LaPdCu in C2/m, (131) surface | ML-r2SCAN | γ_surf: 1.0 J/m^2
bilayer InOBr | ML-r2SCAN+rVV10 (remark: this method failed a lab check) | ideal work of separation: 0.21 J/m^2